Values estimated by a neural network for real and hypothetical materials (not calculations).

Calculations on the AlxGa1−xSb (x = 0.5)/In0.25Al0.75As0.6875Sb0.3125 heterojunction (substrate: InP(110)) with ML-HSE06 with spin–orbit coupling (remark: this method failed a lab check) yield an electron barrier from the first layer into the second of 0.13 eV.
Calculations on ScSb2Se3 (space group P-3m1, No. 164) with ML-r²SCAN yield a shear modulus of 11.3 GPa.
Calculations on the (10-14) surface of La2SeS (space group R-3m) with an ML model of the study of adsorption in HSE06 (starting from r²SCAN's structures) yield an adsorption energy of H2O by HSE06 of -0.65 eV.
With ML-r²SCAN+rVV10 with HSE06 band edges, we obtain for V(110) deposited on lithiophosphate-type Li3PO4(010) an electron barrier of 3.20 eV.
With ML-r²SCAN+rVV10, we obtain for CsRbSnTeS2 (space group C2/m, No. 12) (calculated at 300 K) an isotopically pure lattice thermal conductivity of 0.42 W/(m K).
Calculations on interstitial H in CdSb2 (space group I4122) with an ML model of the study of a defect (r²SCAN+rVV10, against HSE06's band edges) (remark: further charges may be stable) yield a defect's formation energy in mid-gap, under the growth that favours it of 1.13 eV.
Calculations on ordered Hf0.25Zr1.75Se (space group P-3m1, No. 164) with ML-HSE yield an estimated band gap of 0.00 eV.
With ML-r²SCAN, we obtain for Hf2TaAg (space group P4/mmm) an energy of formation of 0.03 eV per atom.
Calculations on the Si1−xGex (x = 0.3125)/Si1−xSnx (x = 0.03125) heterojunction (substrate: Ge(110)) with ML-HSE06 with spin–orbit coupling (remark: this method failed a lab check) yield an electron barrier from the first layer into the second of -0.15 eV.
With ML-r²SCAN, we obtain for amorphous Pb0.46Zr0.43Hf0.11O1.54 (remark: a learned potential made the glass) a static dielectric constant of 22.5.
Calculations on HfO2 with a crystalline IrW metal gate, with 2 O/nm² at the interface with ML-r²SCAN (remark: a learned potential made the glass) yield a unrelaxed work of separation of 2.91 J/m².
Calculations on P21/c La2SiO5(10-1) on P3221 SiO2(10-11), fit 2 with ML-r²SCAN+rVV10 with HSE06 band edges yield a valence offset (film less substrate) of 1.78 eV.